ML-DFT (r2SCAN) gives Nd3RuO7 (space group Amm2) a C44 of 60.0 GPa.
ML-DFT (r2SCAN) predicts that tetragonal Pd3Ir (space group I4/mmm, no. 139) has a C44 of 109.8 GPa.
ML-r2SCAN+U predicts that tetragonal CrBa2O3F (space group P4/nmm, no. 129) has a C44 of 35.8 GPa.
ML-DFT (r2SCAN) gives monoclinic Al3Ag2Sc2 (space group C2/m, no. 12) a C44 of 65.9 GPa.
ML-r2SCAN+rVV10 gives CsHf2As3 (space group P-3m1) a C44 of 36.0 GPa.
ML-DFT (r2SCAN) predicts that cubic Sc6Ru7Mg4 (space group Im-3m, no. 229) has a C44 of 47.1 GPa.
ML-DFT (r2SCAN) gives trigonal Zr5V6GeBi2 (space group P-31m, no. 162) a C44 of 64.1 GPa.
ML-DFT (r2SCAN) gives tetragonal Ga2PtCo (space group P4/mmm, no. 123) a C44 of 64.1 GPa.
ML-DFT (r2SCAN) predicts that orthorhombic Ag2IrY3 (space group Cmmm, no. 65) has a C44 of 33.5 GPa.
ML-DFT (r2SCAN) gives hexagonal Zr3MgN2 (space group P63/mmc, no. 194) a C44 of 49.7 GPa.
ML-DFT (r2SCAN) predicts that hexagonal Sn6Nb6Eu (space group P6/mmm, no. 191) has a C44 of 71.5 GPa.
ML-DFT (r2SCAN) gives orthorhombic AlSr2Si2 (space group Immm, no. 71) a C44 of 30.5 GPa.
ML-DFT (r2SCAN) predicts that tetragonal Al6TiMg (space group P4/mmm, no. 123) has a C44 of 64.3 GPa.
ML-DFT (r2SCAN) gives monoclinic AuPt6V2 (space group C2/m, no. 12) a C44 of 109.4 GPa.
ML-DFT (r2SCAN) predicts that tetragonal VHfSe (space group P4/nmm, no. 129) has a C44 of 31.7 GPa.
ML-DFT (r2SCAN) predicts that monoclinic C12H11CdN9O3 (space group C2, no. 5) has a C44 of 6.9 GPa.
ML-DFT (r2SCAN) gives tetragonal V4NiFe2 (space group I4/mmm, no. 139) a C44 of 83.7 GPa.
ML-r2SCAN+rVV10 predicts that rhombohedral Bi6PtPd (space group R-3, no. 148) has a C44 of 15.6 GPa.
ML-DFT (r2SCAN) predicts that monoclinic Al3Cd2Mg2 (space group C2/m, no. 12) has a C44 of 24.7 GPa.
ML-DFT (r2SCAN) predicts that orthorhombic Au6IrAg4Cu3 (space group Cmmm, no. 65) has a C44 of 50.5 GPa.
ML-DFT (r2SCAN) predicts that orthorhombic Pt2MgY2 (space group Immm, no. 71) has a C44 of 21.5 GPa.
ML-r2SCAN+rVV10 predicts that MgMo6Te6 (space group C2/m) has a C44 of 24.7 GPa.
ML-DFT (r2SCAN) gives orthorhombic In3Zn2Y3 (space group Cmcm, no. 63) a C44 of 46.1 GPa.
ML-DFT (r2SCAN) gives AgCoS2 (space group R-3m) a C44 of 11.3 GPa.
ML-r2SCAN+rVV10 gives Pd2RhSe6 (space group C2/m) a C44 of 37.6 GPa.
ML-DFT (r2SCAN) gives orthorhombic Au2PbRh2 (space group Cmmm, no. 65) a C44 of 36.9 GPa.
ML-DFT (r2SCAN) predicts that monoclinic Cr2Y6TeSe3 (space group C2/m, no. 12) has a C44 of 53.2 GPa.
ML-DFT (r2SCAN) gives tetragonal ScAuLa4 (space group P4/mmm, no. 123) a C44 of 27.4 GPa.
ML-DFT (r2SCAN) gives HoPd6Zn5 (space group Cmmm) a C44 of 64.2 GPa.
ML-DFT (r2SCAN) gives tetragonal Co4NiAs6Pd (space group P42nm, no. 102) a C44 of 56.8 GPa.
ML-DFT (r2SCAN) gives rhombohedral Fe2Al3Na6C14N13 (space group R3m, no. 160) a C44 of 14.8 GPa.
ML-r2SCAN+rVV10 predicts that monoclinic C12H13BrO3 (space group P21, no. 4) has a C44 of 5.9 GPa.